compound	theory	remark	separation work [J/m²]
Pn-3m SiC2N4(100) on Fm-3m Li3Sb(100), fit 3	ML-r2SCAN+rVV10	this method failed a lab check	1.2
tetragonal Cu<sub>2</sub>WS<sub>4</sub> (001)/tetragonal CaHI (001) junction, coincidence cell 2	ML-r2SCAN+rVV10	this method failed a lab check	0.2
stannite Ag<sub>2</sub>ZnSnS<sub>4</sub> (001)/FeGa<sub>2</sub> (111) (Fd-3m) junction	ML-r2SCAN+rVV10	this method failed a lab check	1.5
monoclinic HfSe<sub>3</sub> (10-1)/rhombohedral InSe (0001) junction	ML-r2SCAN+rVV10	this method failed a lab check	0.2
bcc Li (110)/orthorhombic SrZnO<sub>2</sub> (100) junction, coincidence cell 2	ML-r2SCAN+rVV10	this method failed a lab check	1.5
orthorhombic BaAu<sub>2</sub>P<sub>4</sub> (001)/Ruddlesden-Popper Ca<sub>3</sub>Ti<sub>2</sub>O<sub>7</sub> (100) junction	ML-r2SCAN+rVV10	this method failed a lab check	0.9
orthorhombic AuSn<sub>4</sub> (010)/tetragonal BaTe<sub>2</sub> (112) junction	ML-r2SCAN+rVV10	this method failed a lab check	0.6
P63/mmc Hf(10-11) on Pnma Sb2Se3(101)	ML-r2SCAN+rVV10	this method failed a lab check	3.1
Cmcm SrSn(001) on I-42m Cu2CdSiTe4(001)	ML-r2SCAN+rVV10	this method failed a lab check	0.9
K₂PtCl₆(111)/trigonal SiO₂(10-10) interface	ML-r2SCAN+rVV10	this method failed a lab check	0.7
tetragonal NbP (101)/wurtzite-derived Zn<sub>2</sub>PN<sub>3</sub> (100) junction	ML-r2SCAN+rVV10	this method failed a lab check	1.7
Mn5Si3-type Y<sub>5</sub>Si<sub>3</sub> (10-10)/tetragonal Zn<sub>3</sub>P<sub>2</sub> (001) junction	ML-r2SCAN+rVV10	this method failed a lab check	2.3
P-3m1 BaMg2Bi2(0001) on Fm-3m CaF2(111)	ML-r2SCAN+rVV10	this method failed a lab check	0.5
F-43m CdSe(110) on Fm-3m Rb2TeCl6(110)	ML-r2SCAN+rVV10	this method failed a lab check	0.3
Fd-3m MgAl2O4(110) on Pbcm CaNb2O4(011)	ML-r2SCAN+rVV10	this method failed a lab check	1.9
hexagonal MgB<sub>2</sub> (10-11)/orthorhombic BaZnOS (010) junction	ML-r2SCAN+rVV10	this method failed a lab check	0.8